Ni12Zn9Sn2Ge (P-6m2); ML-r2SCAN; inverse volume compressibility 157 GPa
Sr3Ge3Ru4O15 (P1, #1), missing O atom, defect formation energy minimized over growth conditions; ML-r2SCAN with HSE06 band edges (remark: further charges may be stable); formation energy in the -1 charge state with the Fermi level at the valence band maximum 2.86 eV
Rh2Ni3 (Pc, #7); ML-r2SCAN; intensity reflection coefficient at 650 nm 71.8 %
InCuLaSrO5 (Cc, #9); ML-r2SCAN; estimated V(dE_g/dV) 0.47 eV
GdK3I6 (P2_1/c, #14); ML-r2SCAN; maximum atomic magnetic moment μ_max 7.1 Bohr magnetons
Bi2AgLa8As2Se3 (P3m1, #156); ML-r2SCAN+rVV10; elastic constant C33 94 GPa
As2N2S3F12 (C2); ML-HSE06; estimated direct gap E_g^dir 3.69 eV
Mn5FeCa3O14 (C2, #5); ML-r2SCAN+U; estimated V(∂E_g^dir/∂V) -0.75 eV